Estimated by a model fitted to DFT

Compound	System	Functional	Remark	Transition level above valence band (+1/-1) [eV]
4H-SiC	copper-germanium pair (Cu<sub>i</sub>–Ge<sub>Si</sub>)	ML-predicted HSE06 hybrid DFT	shallow levels aren't counted	2.7